Estimates for ideal, clean interfaces

Compound & Functional & Remark & Work of separation [J/m²] \\
\hline
Ti$_{2}$GaN(0001) grown on PaAs(100) & surrogate r²SCAN+rVV10 & - & 3.2 \\
PdCu$_{3}$(100) grown on SrMg(100) & surrogate r²SCAN+rVV10 & - & 2.6 \\
SrMg$_{2}$As$_{2}$(10$\bar{1}$1) grown on Ba$_{2}$ZnSb$_{2}$(110) & surrogate r²SCAN+rVV10 & - & 0.6 \\
ZrMo$_{2}$(110) grown on Ru(10$\bar{1}$0) & surrogate r²SCAN+rVV10 & - & 5.3 \\
Pd(110) grown on Fe$_{2}$B(101) & surrogate r²SCAN+rVV10 & - & 3.7 \\
TaS$_{2}$(0001) grown on NaCl(110) & surrogate r²SCAN+rVV10 & this method failed a lab check: work of separation & 0.3 \\
body-centered cubic W(110) grown on KAuO$_{2}$(011) & surrogate r²SCAN+rVV10 & this method failed a lab check: work of separation & 3.6 \\
CuAl$_{2}$(110) grown on Cu$_{3}$Al(001) & surrogate r²SCAN+rVV10 & - & 2.9 \\
PrB$_{6}$(111) grown on TlAgTe(101) & surrogate r²SCAN+rVV10 & this method failed a lab check: work of separation & 0.7 \\
Mn$_{2}$Au(001) grown on CaF$_{2}$(110) & surrogate r²SCAN+rVV10 & this method failed a lab check: work of separation & 0.8 \\
W$_{2}$B(101) grown on HoTl(100) & surrogate r²SCAN+rVV10 & - & 3.8 \\
Fm-3m Th(110) on Pm-3n Mo3Si(110) & surrogate r²SCAN+rVV10 & - & 3.7 \\
TiTc(100) grown on Nb(110) & surrogate r²SCAN+rVV10 & - & 5.1 \\
Ni(100) grown on SrSn(010) & surrogate r²SCAN+rVV10 & - & 1.9 \\
R-3m Sb(0001) on P3121 IrGe4(10-10) & surrogate r²SCAN+rVV10 & - & 0.9 \\
P6/mmm ThNi2(0001) on P213 CoSi(111) & surrogate r²SCAN+rVV10 & - & 4.2 \\